formula; space group; functional; DOS at E_F [per eV per atom]
HfTi2Cu4Au8; F-43m; ML-r²SCAN; 0.525
Ba5Zn5Sn6; Amm2, No. 38; ML-r²SCAN; 0.268
Ca3LaTe4; I4/mmm, No. 139; ML-r2SCAN+rVV10; 0.282
Y5Sc10Cu12Ir3; Pm-3m, No. 221; ML-r²SCAN; 0.694
V6CoRu; Pm-3, No. 200; ML-r²SCAN; 0.697
Sc5NiZn4; P4/mmm; ML-r²SCAN; 0.709
SrZr2Se4; Cmcm; ML-r2SCAN+rVV10; 0.343
Ti4V2Pt; P-1, No. 2; ML-r²SCAN; 0.95
Sc3Cu2Pt9Rh4; Pmma, No. 51; ML-r²SCAN; 0.76
Al20ZnSn12Ru3; R-3, No. 148; ML-r²SCAN; 0.261
Th14ZnGa; P-6m2; ML-r²SCAN; 1.11
SrIr2O6; R3; ML-r²SCAN; 0.267
TiZrSb; Pnma; ML-r²SCAN; 0.626
SeIrNa6; Pmma, No. 51; ML-r²SCAN; 0.313
Ti5TaC3; C2/m, No. 12; ML-r²SCAN; 0.565
ZrHfBe4; Pmmm, No. 47; ML-r²SCAN; 0.584
VMnP; P4/mmm, No. 123; ML-r²SCAN; 0.538
Ca2BaPtGe4; Amm2, No. 38; ML-r²SCAN; 0.356
Ag5ZnGa; P4/mmm, No. 123; ML-r²SCAN; 0.309
Ti2MnSi2; Cmmm, No. 65; ML-r²SCAN; 0.516
OsIr2; C2/m, No. 12; ML-r²SCAN; 0.74
Mg2TiTa3P6; C2/m, No. 12; ML-r²SCAN; 0.382
MgZrNi6; P4/mmm; ML-r²SCAN; 0.618
Ce3Al4Ge6; P-3m1; ML-r²SCAN; 0.459
Ba10Ca10Ga3Bi5; C2/m, No. 12; ML-r²SCAN; 0.302
YV4Mo4Pd; C2/m, No. 12; ML-r²SCAN; 0.83
Ho3Zr3Ge8; Immm; ML-r²SCAN; 0.343
Sc5Zn12Cu5Ru2; Cmmm; ML-r²SCAN; 0.486
PtMg6Au2; Amm2, No. 38; ML-r²SCAN; 0.322
ScIr3Al2; P4/mmm; ML-r²SCAN; 0.227
Zr8Fe3Bi; C222, No. 21; ML-r²SCAN; 0.90
ZrTiAl2Pt2Rh2; I-4m2; ML-r²SCAN; 0.193